Neural-network predictions for known or invented materials (not calculations):

ML-r2SCAN+rVV10 run on Rb₅VAg₂Se₁₀ (rubidium vanadium silver selenide) (P3̄1m) finished: directionally averaged lattice thermal conductivity κl at 300 K for a monoisotopic composition (Peierls–Boltzmann equation, r2SCAN) = 0.41 W/m-K